Surrogate-model predictions

formula & method & remark & result \\
\hline
orthorhombic NdGaO₃ (001) deposited on rhombohedral ZnPtF₆ (011̄2) & surrogate r2SCAN+rVV10 & - & ideal work of separation (W_sep) 1.4 J/m² \\
orthorhombic PdGe (101) deposited on cubic NiMnSb (111) & surrogate r2SCAN+rVV10 & - & ideal work of separation (W_sep) 2.88 J/m² \\
I4/m Hf5Te4(110) on Fm-3m LaMg3(100) & surrogate r2SCAN+rVV10 & - & ideal work of separation (W_sep) 1.24 J/m² \\
P3121 IrGe4(10-11) on P63/mmc InGaO3(0001) & surrogate r2SCAN+rVV10 & this method failed a lab check: work of separation & ideal work of separation (W_sep) 1.12 J/m² \\
F-43m TiCoSb(100) on P4/nmm BiOBr(001) & surrogate r2SCAN+rVV10 & - & ideal work of separation (W_sep) 0.88 J/m² \\
monoclinic ScTaO₄ (110) deposited on rhombohedral Ca₂AsI (101̄4) & surrogate r2SCAN+rVV10 & - & ideal work of separation (W_sep) 0.88 J/m² \\
Al (001) in contact with MoC (101̄0) & surrogate r2SCAN+rVV10 & this method has passed no lab check, and failed one on pairs that react & separation work 3.63 J/m² \\
CsCl-type PrCd (110) deposited on rhombohedral B₆P (011̄2) & surrogate r2SCAN+rVV10 & this method failed a lab check: work of separation & ideal work of separation (W_sep) 2.67 J/m² \\
R-3m B13C2(01-12) on Pna21 ZnGeN2(010) & surrogate r2SCAN+rVV10 & this method failed a lab check: work of separation & ideal work of separation (W_sep) 4.21 J/m² \\
orthorhombic Ru₅Si₃ (010) deposited on orthorhombic Ag₃Sn (100) & surrogate r2SCAN+rVV10 & - & ideal work of separation (W_sep) 2.47 J/m² \\
Li(110) on MgF2(101) (rutile structure) & surrogate r2SCAN+rVV10 & this method failed a lab check: a work of adhesion's change between two substrates & separation work 0.74 J/m² \\
hexagonal YCu₅ (0001) deposited on cubic MgS (100) & surrogate r2SCAN+rVV10 & this method failed a lab check: work of separation & ideal work of separation (W_sep) 1.05 J/m² \\
tetragonal TiH₂ (112) deposited on hexagonal Hf₅Ge₃ (101̄0) & surrogate r2SCAN+rVV10 & - & ideal work of separation (W_sep) 3.57 J/m² \\
hexagonal ZrB₂ (0001) deposited on bcc K (110) & surrogate r2SCAN+rVV10 & - & ideal work of separation (W_sep) 1.48 J/m² \\
monoclinic TaSb₂ (001) deposited on rhombohedral RbDyS₂ (0001) & surrogate r2SCAN+rVV10 & this method failed a lab check: work of separation & ideal work of separation (W_sep) 0.37 J/m² \\
hexagonal Re (0001) deposited on cubic V₃Si (100) & surrogate r2SCAN+rVV10 & - & ideal work of separation (W_sep) 5.42 J/m² \\
P4/mmm TaRu(101) on Fm-3m Ag(100) & surrogate r2SCAN+rVV10 & - & ideal work of separation (W_sep) 2.85 J/m² \\
Pt (001) in contact with MoO₂ (010) & surrogate r2SCAN+rVV10 & this method has passed no lab check, and failed one on pairs that react & separation work 1.62 J/m² \\
P63/mmc Ti2GaC(0001) on C2/m ZnV2O6(10-1) & surrogate r2SCAN+rVV10 & this method failed a lab check: work of separation & ideal work of separation (W_sep) 4.45 J/m² \\
L12 VRh₃ (100) deposited on cubic MgPd (110) & surrogate r2SCAN+rVV10 & - & ideal work of separation (W_sep) 3.44 J/m² \\
monoclinic Ti₈Se₃ (001) deposited on orthorhombic Ir₃Si₄ (100) & surrogate r2SCAN+rVV10 & - & ideal work of separation (W_sep) 3.33 J/m² \\
fcc Rh (111) deposited on 413 MAX phase AlTi₄N₃ (0001) & surrogate r2SCAN+rVV10 & - & ideal work of separation (W_sep) 6.3 J/m² \\
P4/mmm CoPt(100) on Pmmn RuB2(100) & surrogate r2SCAN+rVV10 & - & ideal work of separation (W_sep) 3.75 J/m² \\
Pa-3 ZnSe2(110) on P63/mmc SrCuAs(10-10) & surrogate r2SCAN+rVV10 & - & ideal work of separation (W_sep) 1.39 J/m² \\